These notes report only estimates from a machine-learned model of what the named methods would give, not calculations or measurements. Some random noise has been added.

Based on ML-estimated HSE06, the binding energy (drop in energy from two distant neutral defects to one neutral pair) for an extra Ti atom between lattice sites with the Cl_O substitutional defect as its nearest neighbour in Si2N2O is estimated at -0.11 eV.
Method: ML-estimated r2SCAN; property: relaxed work of separation (cost per unit area of detaching the film, with the impurity on the more favourable face); structure: the Cu3Au(111)/SrO(001) (rock salt structure) boundary decorated with an amount of B equivalent to 0.70 ML (remark: not checked against measurements); value: 1.38 J/m2.
For the Na interstitial at the interface of amorphous Al0.6Si0.4O1.7 on Si(001) (remark: an idealized interface; a learned potential made the glass), ML-estimated r2SCAN gives the segregation energy (best interface site versus semiconductor bulk, negative values favour pile-up) as -3.3 eV.
ML-estimated HSE06 predicts the complex binding energy (sum of the two neutral formation energies minus that of the neutral pair) for the As monovacancy directly beside one Ti atom in an interstitial position in GaAs (F-43m) to be about 2.2 eV.
ML-estimated r2SCAN puts the minimum segregation energy (interface minus semiconductor interior, at the most favourable site) for one C atom in an interstitial position at the interface between RhSi and Si(110) (remark: an idealized interface) at about -2.5 eV.
With the ML-estimated HSE06 functional, the binding energy (neutral pair relative to its separate neutral parts, positive if bound) for a defect pair in bixbyite Y2O3 with Co occupying one Y site next to Ag at an interstitial site works out to about 2.08 eV.
ML-estimated HSE06 puts the pair dissociation energy (energy needed to split the neutral pair into isolated neutral defects) for one Cl atom in place of a host Ge atom with Mn on the Ge sublattice as its nearest neighbour in Ge at 1.2 eV.
The table lists the ML-estimated HSE06 trapping energy (energy released when the neutral cluster binds one more neutral interstitial) for the vacancy-centred Se4V cluster in Ge (Fd-3m) after capturing an interstitial S atom as 1.03 eV.
Method: ML-estimated HSE06; property: interstitial trapping energy; structure: the Nb_i defect added to a dopant-vacancy complex of composition Mg2V in Ge (Fd-3m) (remark: all defects neutral); value: 2.2 eV.
The ML-estimated r2SCAN functional places the solute segregation energy (energy with the dopant at its preferred interface site less that with it in the semiconductor) for an interface between Pt2Si (ThH2 type) and Si(110) containing a single Mo interstitial (remark: an idealized interface) at -1.9 eV.
For the O interstitial located at the Si(001)/Sr (fcc) boundary (remark: an idealized interface), the ML-estimated r2SCAN dopant segregation energy (positive if the dopant prefers the semiconductor interior to every interface site) is -2.4 eV.
With exchange and correlation described by ML-estimated HSE06, the binding energy (neutral pair relative to its separate neutral parts, positive if bound) for the first-neighbour pair formed by Ca at a site normally held by C and one vanadium atom in an interstitial position in C is 7.15 eV.
